Estimated by a model fitted to DFT

Cmcm LaRh(010) on I4/mcm TiSb2(101); ML-r2SCAN+rVV10; work of separation W$_{sep}$ 1.6 J/m2
V(100) deposited on Ti$_{2}$O$_{3}$(11-20); ML-r2SCAN+rVV10; work of separation W$_{sep}$ 3.3 J/m2
Pm-3m Pd3Sn(100) on Fm-3m Ca(100); ML-r2SCAN+rVV10; work of separation W$_{sep}$ 3 J/m2
TaN(10-11) (P-62m) deposited on HoMg(110); ML-r2SCAN+rVV10; work of separation W$_{sep}$ 3.1 J/m2
Li(110) deposited on Pd$_{2}$Ge(11-21); ML-r2SCAN+rVV10; work of separation W$_{sep}$ 2.2 J/m2
Zr(0001) bonded to Nb$_{2}$C(01−12); ML-r2SCAN+rVV10 (remark: this method has passed no lab check, and failed one on pairs that react); work of separation W$_{sep}$ 3.8 J/m2
BeSe(110) deposited on CuBSe$_{2}$(101); ML-r2SCAN+rVV10; work of separation W$_{sep}$ 0.5 J/m2
BaMg$_{2}$P$_{2}$(0001) deposited on CdBr$_{2}$(0001); ML-r2SCAN+rVV10; work of separation W$_{sep}$ 0.3 J/m2
Pm-3m TiRe(100) on Pm-3m VIr3(110); ML-r2SCAN+rVV10; work of separation W$_{sep}$ 5.7 J/m2
I4/mmm WSi2(001) on I4/mcm Hf2Si(001); ML-r2SCAN+rVV10; work of separation W$_{sep}$ 4.6 J/m2
HfC(100) deposited on SrHg(111); ML-r2SCAN+rVV10; work of separation W$_{sep}$ 1.4 J/m2
Zr(0001) deposited on CaO(100); ML-r2SCAN+rVV10 (remark: this method failed a lab check: work of separation); work of separation W$_{sep}$ 1.1 J/m2
Zr$_{3}$Te(100) deposited on ZrSiS(001); ML-r2SCAN+rVV10; work of separation W$_{sep}$ 1.8 J/m2
SrPd$_{5}$(0001) deposited on ilmenite-type CaSnO$_{3}$(01-12); ML-r2SCAN+rVV10 (remark: this method failed a lab check: work of separation); work of separation W$_{sep}$ 1.4 J/m2
TaON(11-1) deposited on CdTe(100); ML-r2SCAN+rVV10; work of separation W$_{sep}$ 0.5 J/m2
Fe(110) bonded to Li-terminated LiAlO$_{2}$(101); ML-r2SCAN+rVV10 (remark: this method failed a lab check: a work of adhesion's change between two substrates); work of separation W$_{sep}$ 1 J/m2
AgMg(110) on TaN-ended Ta2N(10−11) (ε-Fe2N structure); ML-r2SCAN+rVV10 (remark: this method has passed no lab check, and failed one on pairs that react); work of separation W$_{sep}$ 2 J/m2
Im-3m Ta(100) on Ibam SiSe2(010); ML-r2SCAN+rVV10 (remark: this method failed a lab check: work of separation); work of separation W$_{sep}$ 2.5 J/m2
Im-3m Nb(100) on Fm-3m ScB12(100); ML-r2SCAN+rVV10; work of separation W$_{sep}$ 5.1 J/m2
Ni(001) bonded to LiGaO$_{2}$(100); ML-r2SCAN+rVV10 (remark: this method failed a lab check: a work of adhesion's change between two substrates); work of separation W$_{sep}$ 2.2 J/m2
HoTl(110) deposited on tetragonal ZrO$_{2}$(101); ML-r2SCAN+rVV10 (remark: this method failed a lab check: work of separation); work of separation W$_{sep}$ 1.5 J/m2
In(101) bonded to Sc$_{2}$Si$_{2}$O$_{7}$(110); ML-r2SCAN+rVV10 (remark: this method failed a lab check: a work of adhesion's change between two substrates); work of separation W$_{sep}$ 0.4 J/m2
SrAgP(0001) deposited on cubic C(111); ML-r2SCAN+rVV10; work of separation W$_{sep}$ 2.4 J/m2
P-31m Ta2N(10-10) on P3121 Se(10-10); ML-r2SCAN+rVV10 (remark: this method failed a lab check: work of separation); work of separation W$_{sep}$ 3.2 J/m2